ML estimates (not calculations)

According to ML-r²SCAN, Li₂TiO₃ (lithium metatitanate) [C2/c] (for T = 300 K) has an isotope-pure lattice thermal conductivity (LTC) of 3.6 W/m-K.
According to ML-r2SCAN+rVV10, Ba₁₂Si₃GeI₆Br₂ [P-1] has a predicted electronic band gap of 0.00 eV.
According to ML-HSE06, half-Heusler LiMgAs has an electronic part of the relative permittivity (ε_el) of 6.91.
At the ML-r²SCAN level, Li₂ZnGeTeSe₃ [Cm] (for T = 300 K) shows an isotope-pure lattice thermal conductivity (LTC) of 6.0 W/m-K.
According to ML-r2SCAN+U+rVV10, Rb₄CeTiCu₂Br₁₄ [P-1] has a m_e* of 20.0 mₑ.
At the ML-r2SCAN+rVV10 level, the (10-1) face of SnS₂ (tin disulfide) [C2] shows a VBM depth below vacuum of 6.48 eV.
At the ML-r²SCAN level, the (10-11) face of Sc₄AgAu₃ [R-3m] shows a workfunction of 3.34 eV.
According to ML-r2SCAN+rVV10, amorphous La₀.₅₁Al₀.₄₉O₁.₅ (remark: a learned potential made the glass) has a ρ of 4.99 g/cm^3.
At the ML model of the study of a defect (r2SCAN, against HSE06's band edges) level, interstitial B in Bi12SnO20 [I23] (remark: further charges may be stable) shows a defect formation energy at mid-gap under the most favorable growth conditions of 0.76 eV.
According to ML-r2SCAN+rVV10, amorphous B₃N₈V₈₉ (3.338 g/cc) (remark: a learned potential made the glass) has an E_form of 0.20 eV atom⁻¹.
At the ML-HSE06 + SOC level, the junction between AlₓGa₁₋ₓSb (x = 0.3125) and In₀.₂₅Al₀.₇₅As₀.₃₇₅Sb₀.₆₂₅ (substrate: In₀.₂₅Al₀.₇₅As(001)) (remark: this method failed a lab check) shows a valence band lineup (Al₀.₃₁₂₅Ga₀.₆₈₇₅Sb measured from In₀.₂₅Al₀.₇₅As₀.₃₇₅Sb₀.₆₂₅) of 0.45 eV.
According to ML-r2SCAN+rVV10, monolayer HfSe₂ in contact with HfSiS has a rigid work of separation of 0.27 J/m2.